(111)-oriented Ni2FeAu surface (Fm-3m, no. 225) by ML-r2SCAN → WF 4.54 eV
BaSn2O3 (Pnn2) by ML-r2SCAN → static relative permittivity 12.5
amorphous W61Sn23Ga16 oxide by ML-r2SCAN+rVV10 (remark: a learned potential made the glass) → density ρ 5.62 g cm⁻³
YH2(111) on top of Ba3V2O8(01-12) by ML-r2SCAN+rVV10 (remark: this method failed a lab check) → ideal work of separation (W_sep) 0.78 J/m2
ScHfPtGa (F-43m) by ML-r2SCAN → plasma frequency 3.82 eV
(10-1)-oriented Rb2Mg3F8 surface (P-1, no. 2) by ML-r2SCAN → ionization energy 7.26 eV
BiAuO2 (R-3m, no. 166) by ML-r2SCAN+rVV10 → K0 103 GPa
bilayer PbSn2Se4 by ML-r2SCAN+rVV10 (remark: this method failed a lab check) → work of adhesion (Wad) 0.347 J/m2